Predictions of a model fitted to DFT (not simulated directly)

Calculations on ScNi$_2$SbO$_6$ (space group Aea2, no. 41) with ML-r²SCAN+U yield a FM stabilisation energy against the most favourable competing order of -23 meV per magnetic atom.
With ML-DFT-r2SCAN, we obtain for SrMgZnP2 (space group Cmc21) an e⁻ polaron binding energy of 27 meV.